compound  space group  system  functional  result
Ti4Hf3Si2  P-62m  -  ML-r2SCAN  density of electronic states at εF 0.669 per eV per atom
Na4GePtO6  P6_3/mmc  -  ML-r2SCAN  cohesive energy (E_coh) 4.18 eV per atom
K4SiO6  R-3c  -  ML-r2SCAN  modulus of elasticity in tension 48.2 GPa
Cd3In2O6  I4/mmm  at 300 K  ML-r2SCAN  four-phonon percentage of the total scattering rate of heat-carrying phonons 13.3
MgInAuCa  C2/m  -  ML-r2SCAN  elastic modulus c33 83 GPa
K10O3I4  I4/mmm  -  ML-HSE06  reflectivity below the band gap 0.0635
Ru2NiTa3  Cmmm  -  ML-r2SCAN  bulk modulus 248 GPa
La4Mn3AlSi4B12  C222  -  ML-r2SCAN  largest atom-resolved magnetic moment 3.03 μB
LaCuTe2PbSe  P-1  -  ML-r2SCAN and r2SCAN+rVV10  wavenumber of the highest-lying longitudinal polar phonon 187 1/cm
KHf2N3  P-3m1  -  ML-r2SCAN  mass density 8.74 g/cm3
Ag6MgLa2  P-3m1  -  ML-r2SCAN  width of the energy range where the principal components of Re ε differ in sign 0.000 eV
PbRhRbH6  F-43m  -  ML-r2SCAN  m*_DOS,h 8.0 m_e
Na4Zr2Ge3O12  P1  -  ML-r2SCAN  average phonon frequency 347 1/cm
Ta2In3Sb3RuAu4  P3m1  -  ML-r2SCAN  reflectivity (450 nm) 53.7 %
PdIn2O4  Cmmm  -  ML-r2SCAN+U  vibrational free energy at 298 K 30 meV atom⁻¹
ScRuSiN  P4/nmm  -  ML-r2SCAN  ε2 at 3 eV excluding the intraband (Drude) term 10.5